Estimates, from a fitted model

Columns: ML-estimated energy gap [eV]; ML-estimated formation enthalpy per atom [eV/at.]; ML-estimated bulk modulus [GPa]; ML-estimated static dielectric constant
Ga1.22Sb0.78Te0.15 is 0.66 -0.23 55 18.9
YbAgGe5Se12 is 1.3 -0.53 31.0 13.6
Gd2Zr0.08Mo0.92O6 is 3.3 -3.14 120 17.9
chromium dinitride is 1.0 -0.38 332 20.7
InHg4As4.11Br1.89 is 1.4 -0.25 30.4 19.1
Li2CoSn3O8 is 2.7 -1.94 141 11.9
Cd0.98Al0.02O is 2.6 -1.37 146 18.3
Ni6As32S21 is 0.9 -0.22 30.9 18.0
AgF8Fe2 is 2.6 -2.16 33.8 7.9
SiC0.995O0.005 is 2.9 -0.37 222 9.9
Ba2As0.92Bi1.08S5 is 1.7 -1.25 35.5 27.6
BaNd2MnTe5 is 0.9 -1.50 39.4 21.9
Cs0.9Tl0.1SmMnSe3 is 1.7 -1.57 27.8 11.6
LaV2BiO8 is 2.6 -2.55 100 23.4
Eu3AlSb3 is 0.55 -1.07 40.6 16.7
MnCr1.4Ga0.6Se4 [#82] is 1.3 -0.77 56 11.9
Ba4Ge3I2S9 is 2.8 -1.46 29.7 9.6
LaCr2Cu5S6 is 1.0 -0.80 79 17.3
CdAlBr4Cl is 4.5 -1.35 12.5 5.6
Tl0.7Na8.3Co2O7 is 1.3 -1.46 54 9.6
Zn2PbS4 [#55] is 1.6 -0.64 39.7 17.3
KNdS1.25Se0.75 is 3.2 -2.08 41.9 11.2
Sb2Se2O9 is 4.0 -1.25 39.0 8.9
Li2Si3Sb2O12 is 5.4 -2.50 110 8.3
K2Hg3S4 is 2.5 -0.68 26.3 13.7
O0.97S0.03 is 3.5 0.07 6.9 4.18
In0.8Ga0.2N [F-43m] is 1.2 -0.19 139 12.3
KGe2P3 is 1.5 -0.30 33.6 12.3
DyZr0.24Hf2.76N5 is 1.6 -1.89 211 44.3
K2Be3Te4 is 2.9 -0.74 26.4 8.7
CsPbBr0.7Cl2.3 is 2.8 -1.61 18.6 26.0
Ce3BrO8N2 is 3.0 -2.37 73 11.2